Values estimated by a neural network for materials that may not exist (not simulated directly):

Ba2PdZrO6 (space group Fm-3m) by ML-r²SCAN => effective mass of a hole (m*h) 3.14 m₀
Ca₃Ru₂Zn₂Sb₄ (space group Cc, No. 9) by ML-HSE => estimated bandgap energy 0.00 eV
β-Y₀.₅Sc₀.₂₅Ga₁.₂₅O₃/β-Ga₂O₃, coherently strained to (010)-oriented β-Al₀.₂₅Ga₁.₇₅O₃ by an ML model of a dielectric-dependent hybrid + spin-orbit coupling (remark: this method failed a lab check) => band offset VBM(first layer) − VBM(second layer) 0.07 eV
Y(0001) coating on Mo₂C(111) by ML-r²SCAN+rVV10 (remark: this method failed a lab check) => separation work 3.46 J/m^2
cubic Mg₂Si(111)/cubic CaS(100) by ML-r²SCAN+rVV10 with HSE06 band edges => band offset VBM(film) − VBM(substrate) 2.57 eV
MgIrSn₄ (space group I4/mcm, No. 140) by ML-r²SCAN => bulk resistivity at room temperature 46.3 micro-ohm cm
cubic SrS(100) with a hexagonal Zr(0001) overlayer, lattice match 2 by ML-r²SCAN+rVV10 with HSE06 band edges (remark: this method failed a lab check) => barrier height ΦBn 0.22 eV
InGaAs (81.25% In)/AlGaSb (68.75% Al), coherently strained to (001)-oriented InP by ML-HSE06 + spin-orbit coupling (remark: this method failed a lab check) => band offset VBM(first layer) − VBM(second layer) -0.50 eV
AlAsP (50% P)/In₀.₄₃₇₅Ga₀.₅₆₂₅As₀.₂₅P₀.₇₅, coherently strained to (001)-oriented AlAs₀.₅P₀.₅ by ML-HSE06 + spin-orbit coupling (remark: this method failed a lab check) => band offset CBM(second layer) − CBM(first layer) 0.23 eV
orthorhombic SrCaGe(001)/cubic GaP(111)B, lattice match 2 by ML-r²SCAN+rVV10 with HSE06 band edges => band offset VBM(film) − VBM(substrate) 0.57 eV
BaCu₅Ni₂Au₂ (space group P-3m1, No. 164) by ML-r²SCAN => elastic shear modulus 32.7 GPa
Fm-3m SrS(100) on Cmcm CaTi2O4(001), fit 2 by ML-r²SCAN+rVV10 (remark: this method failed a lab check) => ideal work of separation (W_sep) 0.95 J/m^2
Ra₂Sr₃Cd₂Hg₄F₂₂ (space group P-1, No. 2) by ML-HSE (remark: without LO-TO splitting) => ω_max(Γ) 434 1/cm
amorphous W₀.₇₆Ge₀.₂₄O₀.₂₉₁N₁.₆₄₆ by ML-r²SCAN (remark: a learned potential made the glass) => static relative permittivity εr 17.7
In₂Ag₉Pd₄Br₃F₂₀ (space group P-42₁c, No. 114) by ML-r²SCAN => effective mass of a hole (m*h) 4.0 m₀
IrCo (space group Pm-3m, No. 221) by ML-r²SCAN+rVV10 => elastic shear modulus 145 GPa